Rough figures, taken from calculations and perturbed at random.

Going by approximate HSE06, the metastable (1−/0) defect level above the top of the valence band for a vacancy on the Hf sublattice next to F replacing O in hafnon (HfSiO4) should be about 1.32 eV.
The entry for B on Si's site next to P on Si's site in Si2N2O (Cmc21) (remark: some electrons of B_Si–P_Si(-4) may be the host's own; B_Si–P_Si(-4) may not be converged; the host may rearrange around B_Si–P_Si(-4); some electrons of P_Si(-3) may be the host's own) records the approximate HSE06 association energy (B_{Si}′ + P_{Si}′′′ → (B_{Si}-P_{Si})′′′′, isolated defects minus complex) as -1.06 eV.
Next is the O self-interstitial next to Si replacing Hf in ferroelectric orthorhombic HfO2, where approximate r²SCAN puts the metastable (3−/2−) defect level above the top of the valence band at 5.07 eV.
If approximate r²SCAN is used for Be_Ge or Be_Si at the Si0.5Ge0.5/Ge(001) heterointerface (0.78×10¹⁴ cm⁻²) (remark: the alloy is an ordered stand-in), the resulting dopant segregation energy (interface minus Ge bulk) is about 0.1 eV.
Next is Sn_Ge or Sn_Si at the Si0.5Ge0.5/Ge(001) heterointerface (1.55×10¹⁴ cm⁻²) (remark: the alloy is an ordered stand-in), where approximate HSE06 puts the interfacial segregation energy relative to bulk Si0.5Ge0.5 at about 0.0 eV.
In this work, the association energy (neutral pair from neutral constituents, isolated defects minus complex) for an interstitial H atom next to F replacing O in monoclinic HfO2 at the approximate HSE06 level is 3.42 eV.
For a vertical PtSSe/MoS2 heterostructure of monolayers, the approximate r2SCAN+rVV10 with HSE06 band edges conduction band offset of the top layer with respect to the bottom layer is about -0.04 eV.
The table lists the approximate r²SCAN vacancy formation energy (Evf) for V_{Nb}-mediated In_{Nb} diffusion in Nb (#229, bcc) as about 2.6 eV.
The table lists the approximate r²SCAN interfacial segregation energy relative to bulk Si0.75Ge0.25 for N in place of Ge or Si at the interface of Si0.75Ge0.25 on Si(001) (1.69×10¹⁴ per cm²) (remark: another sort of site lies lower; the alloy is an ordered stand-in; a nearly equal site gives another shift) as about -0.07 eV.
Turning to the Al0.5625Ga0.4375P0.8125Sb0.1875/AlAs0.3125P0.375Sb0.3125 heterojunction, pseudomorphic on GaAs(001), the approximate HSE06 with spin–orbit coupling valence band offset of the first layer with respect to the second layer amounts to -0.13 eV.
In the case of Ga for Ge in the film (site 10, with 8 Ti as neighbours) at a contact of amorphous Ti0.50(Si,Ge)0.50 on Si0.5Ge0.5, sample 17, the segregation energy relative to the bulk from approximate HSE06 with spin–orbit coupling is 0.3 eV.
